The following values are all machine-learning estimates of the named functional's results, rather than calculations or measurements. Some random noise has been added.

For Ti-ended Ti3AlC2(0001) (312 MAX structure) coated with TiN(001), with S at a dose of 1.1e15 cm^-2 at the boundary (remark: this method has passed no lab check, and failed one on pairs that react), the relaxed separation work (lower of the values for leaving the impurity on the film or on the substrate) at the ML-r2SCAN+rVV10 level of theory is 1.29 J/m².
For interstitial Al sitting between the YZn film and the Si(110) surface (remark: an idealized interface), the ML-r2SCAN bulk-to-interface transfer energy (dopant energy at the best interface site minus that in the semiconductor) is -2.37 eV.
In ML-HSE06, the pair dissociation energy (energy needed to split the neutral pair into isolated neutral defects) associated with Co at an interstitial site next to the Au_i defect in SiGe, ordered as zinc blende (the real alloy is random) is about 0.57 eV.
System: a complex of substitutional Nb on the Ca site and the B interstitial at nearest-neighbour separation in fluorite CaF2; functional: ML-HSE06; defect-pair binding energy (all species neutral, positive for attraction): 1.4 eV.
When rock salt-type LiF(001) covered first with an amount of S equivalent to 1.00 ML and then with Al(001) (remark: not checked against measurements) is treated with ML-r2SCAN, the relaxed separation energy per unit area is 0.2 J/m².
The ML-r2SCAN functional places the segregation energy (best interface site versus semiconductor bulk, negative values favour pile-up) for an interface between YGe and SiGe(001) containing a single H interstitial (remark: an idealized interface) at about -1.6 eV.
